NiPt₂O₆ (C2/m, monoclinic) was studied in ML-r2SCAN+rVV10, where its permittivity at 633 nm (ε1) equals 6.
Within ML-r2SCAN meta-GGA, Sr₂PdSn₇ (P4̄m2, tetragonal) is found to have a permittivity at 633 nm (ε1) of -4.
Lu₃VLa₂ (Fmm2, orthorhombic) was studied in ML-r2SCAN meta-GGA, where its permittivity at 633 nm (ε1) equals -3.
Within ML-r2SCAN meta-GGA, Pt₂Zn (P2₁/c, monoclinic) is found to have a permittivity at 633 nm (ε1) of -9.